Please note that all values here are machine-learned estimates of the indicated method's results, not actual calculations or measurements. Some random noise has been added.

ML-HSE06 | a Re–Ta defect pair (Re(Si)–Ta(Ge)) in zinc blende SiGe (an ordered alloy) | binding energy (neutral defects, positive means attraction) | about 2.31 eV
The ML-HSE06 result for the binding energy E_b for neutral defects (isolated defects minus complex) of the iron-hydrogen pair (Fe_Cd–H_Te) in CdTe is 0.9 eV.
If you need the interfacial work of separation for Mg(0001) in contact with Ti-terminated Ti2AlN(0001) across an interface containing F at a dose of 1.1e15 cm^-2 (remark: not checked against measurements), ML-r2SCAN gives 0.1 J m-2.
Applied to an overlayer of Rh(111) on WO3(010) with 7.2 H atoms per square nanometre at the buried interface (remark: not checked against measurements), ML-r2SCAN gives the work of separation as about 0.3 J m-2.
